Estimates from a network trained on simulations for real and hypothetical materials (not calculations)

## Sr/InGaAs2(110) metal-semiconductor junction
ML-DFT-r2SCAN results
interface energy: -2.69 J/m²

## Nb3Sn/AlAs(001) metal-semiconductor junction
ML-DFT-r2SCAN results
interface energy: 0.83 J/m²

## La2Ni3/GaN(0001) metal-semiconductor junction
ML-DFT-r2SCAN results
interface energy: 0.42 J/m²

## YAu/SiGe(110) metal-semiconductor junction
ML-DFT-r2SCAN results
interface energy: 0.12 J/m²